A fitted model's guesses for materials that may not exist

Calculations on Ruddlesden–Popper Sr₃Sn₂O₇ (Cmc2₁) with ML-r²SCAN yield an E_coh per atom of 5.21 eV atom⁻¹.
Calculations on Nb2Ir3Cu (P63/mmc) with ML-r²SCAN yield an E_coh per atom of 6.78 eV atom⁻¹.
Calculations on Pb3ZrSn2O9 (Pmm2) with ML-r²SCAN yield an E_coh per atom of 5.09 eV atom⁻¹.
With ML-r²SCAN, we obtain for UOs₄B₄ (I4₁/acd) an E_coh per atom of 7.35 eV atom⁻¹.
With ML-r²SCAN+rVV10, we obtain for Cu₅BiP₄ (Cm) an E_coh per atom of 3.74 eV atom⁻¹.
Calculations on Ca₃Y₄Mg₄Ta₂Cu₂ (P3m1) with ML-r²SCAN yield an E_coh per atom of 3.53 eV atom⁻¹.
Calculations on Sc7Nb3Al2B18Rh (P-3m1) with ML-r²SCAN yield an E_coh per atom of 6.39 eV atom⁻¹.
With ML-r²SCAN, we obtain for La₂Ag₄InAl₃ (P4̄m2) an E_coh per atom of 3.60 eV atom⁻¹.
Calculations on BaSrTe2Se2 (C2/m) with ML-r²SCAN yield an E_coh per atom of 3.74 eV atom⁻¹.
With ML-r²SCAN+rVV10, we obtain for SrHgNpBr₆ (P312) an E_coh per atom of 3.45 eV atom⁻¹.
Calculations on Cr5NiAu4 (P4/mmm) with ML-r²SCAN yield an E_coh per atom of 3.60 eV atom⁻¹.
With ML-r²SCAN, we obtain for Tl₂TcF₆ (P3̄m1) an E_coh per atom of 4.04 eV atom⁻¹.